# Approximate values from a learned model for possibly hypothetical materials

Ta5Pd3Se (P4/nmm) | ML-PBEsol | G 46.7 GPa
GdZn₃ (#8) | ML-r2SCAN | G 36.5 GPa
Sr₆O₅Cl₂ (#166) | ML-r2SCAN+rVV10 | G 36.2 GPa
PbMg₂ZrO₆ (#96) | ML-r2SCAN | G 63 GPa